In0.25Ga0.75As/ZnS on GaAs(001) by ML-HSE06+SOC (remark: this method failed a lab check) -> valence band offset (In₀.₂₅Ga₀.₇₅As relative to ZnS) 1.43 eV
Ti6H6N9Li3O3 (space group P-62c) by ML-r2SCAN+rVV10 (remark: without LO-TO splitting) -> highest optical phonon frequency at Γ 3378 1/cm
MgO₈W₃ (space group C2/m), (20-3) surface by ML-r²SCAN -> C adsorption energy (r2SCAN) 3.40 eV
Mg₃N₄Tc (space group P2/c) by ML-LDA -> shear modulus μ 126 GPa
CrB(010) [Cmcm] with a MgTe₂O₅(010) [Pbcn] overlayer by ML-r2SCAN+rVV10 (remark: this method failed a lab check) -> work of separation 2.66 J/m2
NiSi₂(111) [Fm-3m] with an Ar(110) [Fm-3m] overlayer by ML-r2SCAN+rVV10 (remark: this method failed a lab check) -> work of separation 0.16 J/m2
Al(111) on Mg₂SiO₄(100) by ML-r2SCAN+rVV10 (remark: this method failed a lab check) -> work of separation 0.86 J/m2
C₈H₈Br₂CoN₂S₂ (space group C2/c), (20-1) surface, from the bulk band edges by ML-r2SCAN+rVV10 -> VBM depth below vacuum 5.72 eV
Cr₃GeScZr₃ (space group Ia-3) by ML-r2SCAN, quasi-harmonic to first order -> mean linear thermal expansion coefficient at 300 K from r2SCAN 10.7 10⁻⁶/K
TaSi₂–3C-SiC(110) interface by ML-r2SCAN with HSE06 band edges (remark: this method failed a lab check) -> E_c − E_F at the interface 0.53 eV
amorphous As₆₂S₃₈ by ML-r2SCAN+rVV10 (remark: a learned potential made the glass) -> E-modulus 18.1 GPa
YPt3 on InAlAs2(001) by ML-r²SCAN -> interfacial energy per unit area (γ_int) 0.26 J/m2
Al₂Ru₃Si₃ (space group P-1), Al-site Fe (FeAl), in the growth that favours it most by ML-r2SCAN with HSE06 band edges (remark: further charges may be stable) -> defect formation energy E^f for a mid-gap Fermi level 1.37 eV
Al₄AsCo₅ (space group P4/mmm) by ML-r²SCAN -> enthalpy of formation -0.40 eV per atom
junction between La₀.₅Bi₀.₅Al₀.₇₅Sc₀.₂₅O₃ and PbTiO₃, (001) orientation, at the in-plane lattice constant of SrHfO₃ by an ML model of a dielectric-dependent hybrid+SOC (remark: this method failed a lab check) -> conduction band offset (PbTiO₃ relative to La₀.₅Bi₀.₅Al₀.₇₅Sc₀.₂₅O₃) -0.91 eV
Er₃O₁₂Ru₄Zr (space group R-3m) by ML-r²SCAN (remark: 4f levels left out) -> predicted band-gap energy 0.00 eV
Rh(110) contact to 1L GaS by ML-r2SCAN+rVV10 -> ideal work of separation (unrelaxed) 1.44 J/m2
amorphous 26.7Na₂O-26B₂O₃-47.3SiO₂ (mol%) by ML-r2SCAN with HSE06's shift (remark: a learned potential made the glass; this method failed a lab check) -> predicted Tauc gap 6.29 eV
BiGaIn₂Se₆ (space group Cm), temperature: 300 by ML-r²SCAN -> mean κ_lat at 300 K with no phonon–isotope scattering (r2SCAN phonon BTE) 0.92 W m-1 K-1
EuH₂I₂O₂Sr (space group Cm), (010) surface by ML-r²SCAN -> E_surf 0.35 J/m2
AsBaF₇ (space group P-1), Ba-site K (KBa) by ML-HSE06 (remark: further charges may be stable) -> (0/−) defect level above the top of the valence band 1.03 eV
AsCsCuRb (space group P2₁/m) by ML-r2SCAN+rVV10 -> CBM effective mass 0.38 m_0
amorphous Fe₅₉B₃₂Sc₉ by ML-r²SCAN (remark: a learned potential made the glass) -> E_form -0.08 eV per atom
Cl₄Cs₂F₂Hf (space group P-1) by ML-r2SCAN+rVV10 -> CBM effective mass 4.1 m_0